{"formula": "K(110)/MoN(10−10) (δ-MoN type) interface", "xc": "ML-r2SCAN+rVV10", "remark": "this method failed a lab check", "interface separation energy [J/m²]": 1.05}
{"formula": "TiAl(101)/SiC(10−10) (4H structure) interface", "xc": "ML-r2SCAN+rVV10", "remark": "this method failed a lab check", "interface separation energy [J/m²]": 3.58}
{"formula": "Pt(111) on MgTiO3(10−14) (ilmenite structure)", "xc": "ML-r2SCAN+rVV10", "remark": "this method failed a lab check", "interface separation energy [J/m²]": 1.06}
{"formula": "NiAl(110)/YAlO3(001) (orthorhombic perovskite type) interface", "xc": "ML-r2SCAN+rVV10", "remark": "this method failed a lab check", "interface separation energy [J/m²]": 1.48}
{"formula": "RuAl(110)/HfGeO4(112) (scheelite type) interface", "xc": "ML-r2SCAN+rVV10", "remark": "this method failed a lab check", "interface separation energy [J/m²]": 2.03}
{"formula": "CuAu(101)/YVO4(100) (zircon type) interface", "xc": "ML-r2SCAN+rVV10", "remark": "this method failed a lab check", "interface separation energy [J/m²]": 0.64}
{"formula": "Pb(001)/Li3PO4(110) (lithiophosphate type) interface", "xc": "ML-r2SCAN+rVV10", "remark": "this method failed a lab check", "interface separation energy [J/m²]": 0.25}
{"formula": "Ag(111)/Nb2O5(100) (B-type pentoxide type) interface", "xc": "ML-r2SCAN+rVV10", "remark": "this method failed a lab check", "interface separation energy [J/m²]": 0.66}
{"formula": "Bi(0001)/La2SiO5(−101) (X1 oxyorthosilicate type) interface", "xc": "ML-r2SCAN+rVV10", "remark": "this method failed a lab check", "interface separation energy [J/m²]": 0.36}
{"formula": "Cd(0001)/GeO2(110) (rutile structure) interface", "xc": "ML-r2SCAN+rVV10", "remark": "this method failed a lab check", "interface separation energy [J/m²]": 0.87}
{"formula": "Zr(0001) on WO2(111) (tugarinovite structure)", "xc": "ML-r2SCAN+rVV10", "remark": "this method failed a lab check", "interface separation energy [J/m²]": 3.37}
{"formula": "Pt(001)/Na2O(111) (antifluorite type) interface", "xc": "ML-r2SCAN+rVV10", "remark": "this method failed a lab check", "interface separation energy [J/m²]": 0.92}
{"formula": "Y(0001)/Al2O3(11−20) (corundum structure) interface", "xc": "ML-r2SCAN+rVV10", "remark": "this method failed a lab check", "interface separation energy [J/m²]": 2.21}
{"formula": "Rh(111)/Mo-terminated MoC(0001) (tungsten carbide type) interface", "xc": "ML-r2SCAN+rVV10", "remark": "this method failed a lab check", "interface separation energy [J/m²]": 5.68}
{"formula": "Ti(0001)/AlPO4(10−12) (berlinite type) interface", "xc": "ML-r2SCAN+rVV10", "remark": "this method failed a lab check", "interface separation energy [J/m²]": 2.08}
{"formula": "TiN(001) on HfO2(100) (polar orthorhombic hafnia structure)", "xc": "ML-r2SCAN+rVV10", "remark": "this method failed a lab check", "interface separation energy [J/m²]": 1.60}
{"formula": "Co(0001)/Al-terminated Ti3AlC2(0001) (312 MAX type) interface", "xc": "ML-r2SCAN+rVV10", "remark": "this method failed a lab check", "interface separation energy [J/m²]": 3.85}
{"formula": "Cd(0001)/Pd2Si(10−11) (Fe2P type) interface", "xc": "ML-r2SCAN+rVV10", "remark": "this method failed a lab check", "interface separation energy [J/m²]": 1.73}
{"formula": "Sb(0001)/Sc2O3(110) (bixbyite type) interface", "xc": "ML-r2SCAN+rVV10", "remark": "this method failed a lab check", "interface separation energy [J/m²]": 0.42}
{"formula": "Ru(0001)/Ta-terminated Ta2N(10−11) (ε-Fe2N type) interface", "xc": "ML-r2SCAN+rVV10", "remark": "this method failed a lab check", "interface separation energy [J/m²]": 5.32}
{"formula": "Cu3Au(111)/Zr-terminated Zr2SnC(0001) (211 MAX type) interface", "xc": "ML-r2SCAN+rVV10", "remark": "this method failed a lab check", "interface separation energy [J/m²]": 3.88}
{"formula": "TiN(001) on Al-ended Ti2AlC(0001) (211 MAX structure)", "xc": "ML-r2SCAN+rVV10", "remark": "this method failed a lab check", "interface separation energy [J/m²]": 1.45}
{"formula": "TiN(001)/PdCoO2(01−11) (delafossite type) interface", "xc": "ML-r2SCAN+rVV10", "remark": "this method failed a lab check", "interface separation energy [J/m²]": 2.42}
{"formula": "Re(0001) on TiSi2(111) (C54 structure)", "xc": "ML-r2SCAN+rVV10", "remark": "this method failed a lab check", "interface separation energy [J/m²]": 4.11}
{"formula": "W(110) on SnO(001) (litharge structure)", "xc": "ML-r2SCAN+rVV10", "remark": "this method failed a lab check", "interface separation energy [J/m²]": 1.85}
{"formula": "In(101) on LiTaO3(11−20) (lithium niobate structure)", "xc": "ML-r2SCAN+rVV10", "remark": "this method failed a lab check", "interface separation energy [J/m²]": 0.53}
{"formula": "Nb(110)/C(110) (diamond structure) interface", "xc": "ML-r2SCAN+rVV10", "remark": "this method failed a lab check", "interface separation energy [J/m²]": 5.71}
{"formula": "CuZn(110) on PbWO4(101) (scheelite structure)", "xc": "ML-r2SCAN+rVV10", "remark": "this method failed a lab check", "interface separation energy [J/m²]": 0.52}
{"formula": "In(101)/C(110) (diamond structure) interface", "xc": "ML-r2SCAN+rVV10", "remark": "this method failed a lab check", "interface separation energy [J/m²]": 2.47}
{"formula": "La(111)/MgF2(110) (rutile type) interface", "xc": "ML-r2SCAN+rVV10", "remark": "this method failed a lab check", "interface separation energy [J/m²]": 0.85}
{"formula": "Pt(001)/NiSi(210) (MnP type) interface", "xc": "ML-r2SCAN+rVV10", "remark": "this method failed a lab check", "interface separation energy [J/m²]": 4.45}
{"formula": "Al(111)/ZrN(001) (rock salt type) interface", "xc": "ML-r2SCAN+rVV10", "remark": "this method failed a lab check", "interface separation energy [J/m²]": 1.79}